A fitted model's guesses for known or invented materials (not first-principles results)

crystal & symmetry & case & method & remark & result \\
\hline
CaClF (calcium chloride fluoride) & #129 & hydrogen interstitial defect (H_i) & an ML model of the study of a defect (r2SCAN+rVV10, against HSE06's band edges) & further charges may be stable & ΔE_f of the defect at midgap under optimal growth conditions for its formation 2.66 eV \\
InCdPSe & #160 & aluminum at the indium position (Al_In) & an ML model of the study of a defect (r2SCAN+rVV10, against HSE06's band edges) & further charges may be stable & ΔE_f of the defect at midgap under optimal growth conditions for its formation 0.12 eV \\
DyBi2O4Br & P4/mmm & Y on Dy's site, in the growth that favours it most & ML-r2SCAN with HSE06 band edges & further charges may be stable & E_form (E_F at midgap) -0.12 eV \\
ZrSeS & #14 & selenium interstitial (Se_i), in the growth environment that most promotes this defect & ML-r2SCAN+rVV10 with HSE06 band edges & further charges may be stable & E_form (E_F at midgap) 1.84 eV \\
AuOF & R-3 & interstitial H & an ML model of the study of a defect (r2SCAN+rVV10, against HSE06's band edges) & further charges may be stable & ΔE_f of the defect at midgap under optimal growth conditions for its formation 0.87 eV \\
Al3CuP2Se2 & #115 & aluminum antisite on the copper site (Al_Cu), in the growth environment that most promotes this defect & ML-r2SCAN with HSE06 band edges & further charges may be stable & E_form (E_F at midgap) 1.24 eV \\
TbKS2 & #166 & strontium at the potassium position (Sr_K), in the growth environment that most promotes this defect & ML-r2SCAN+rVV10 with HSE06 band edges & further charges may be stable & E_form (E_F at midgap) -1.09 eV \\
RhCuO2 & #166 & zinc at the copper position (Zn_Cu), in the growth environment that most promotes this defect & ML-r2SCAN with HSE06 band edges & further charges may be stable & E_form (E_F at midgap) 1.61 eV \\
GaHg2AgS4 & #121 & magnesium at the gallium position (Mg_Ga), in the growth environment that most promotes this defect & ML-r2SCAN with HSE06 band edges & further charges may be stable & E_form (E_F at midgap) 0.68 eV \\
Y2O2Te (yttrium oxytelluride) & #139 & chlorine at the oxygen position (Cl_O), in the growth environment that most promotes this defect & ML-r2SCAN with HSE06 band edges & further charges may be stable & E_form (E_F at midgap) 1.14 eV \\
CuTmBaS3 & #11 & nitrogen at the sulfur position (N_S), in the growth environment that most promotes this defect & ML-r2SCAN+rVV10 with HSE06 band edges & further charges may be stable & E_form (E_F at midgap) 2.41 eV \\
In2BeGeN4 & #121 & germanium antisite on the indium site (Ge_In) & an ML model of the study of a defect (r2SCAN, against HSE06's band edges) & further charges may be stable & ΔE_f of the defect at midgap under optimal growth conditions for its formation -0.92 eV \\
ordered Mg0.25Cd0.75Te & #38 & antimony at the tellurium position (Sb_Te) & an ML model of the study of a defect (r2SCAN+rVV10, against HSE06's band edges, with one trapped carrier's self-interaction removed) & further charges may be stable & ΔE_f of the defect at midgap under optimal growth conditions for its formation 0.74 eV \\
Rb2Mg3GeAs4 & C222 & interstitial H & an ML model of the study of a defect (r2SCAN, against HSE06's band edges) & further charges may be stable & ΔE_f of the defect at midgap under optimal growth conditions for its formation 1.24 eV \\
In(SeO3)(OH) & P-1 & Zn on In's site, in the growth that favours it most & ML-r2SCAN with HSE06 band edges & further charges may be stable & E_form (E_F at midgap) 0.45 eV \\
BiScS3 & #11 & iodine at the sulfur position (I_S), in the growth environment that most promotes this defect & ML-r2SCAN+rVV10 with HSE06 band edges & further charges may be stable & E_form (E_F at midgap) 0.82 eV \\
SnZnNa2Te4 & #15 & tin antisite on the zinc site (Sn_Zn), in the growth environment that most promotes this defect & ML-r2SCAN+rVV10 with HSE06 band edges & further charges may be stable & E_form (E_F at midgap) 0.58 eV \\
MgZnO2 & R-3m & N on O's site, in the growth that favours it most & ML-r2SCAN with HSE06 band edges & further charges may be stable & E_form (E_F at midgap) 2.60 eV \\
ZrY2Se5 & #62 & zirconium-site vacancy (V_Zr), in the growth environment that most promotes this defect & ML-r2SCAN with HSE06 band edges & further charges may be stable & E_form (E_F at midgap) 1.99 eV \\
RaO2 & #139 & germanium at the oxygen position (Ge_O) & an ML model of the study of a defect (r2SCAN, against HSE06's band edges, with one trapped carrier's self-interaction removed) & further charges may be stable & ΔE_f of the defect at midgap under optimal growth conditions for its formation 5.17 eV \\
SiC (silicon carbide) & #216 & nickel at the silicon position (Ni_Si), in the growth environment that most promotes this defect & ML-r2SCAN with HSE06 band edges & further charges may be stable & E_form (E_F at midgap) 4.22 eV \\
ZrNa2TeO6 & #148 & aluminum interstitial defect (Al_i) & an ML model of the study of a defect (r2SCAN, against HSE06's band edges) & further charges may be stable & ΔE_f of the defect at midgap under optimal growth conditions for its formation 3.04 eV \\
Ga3AlN4 & Pm & Ir on Al's site & an ML model of the study of a defect (r2SCAN, against HSE06's band edges) & further charges may be stable & ΔE_f of the defect at midgap under optimal growth conditions for its formation 5.78 eV \\
Rh2MgCaO5 & #63 & magnesium antisite on the calcium site (Mg_Ca), in the growth environment that most promotes this defect & ML-r2SCAN with HSE06 band edges & further charges may be stable & E_form (E_F at midgap) 0.63 eV \\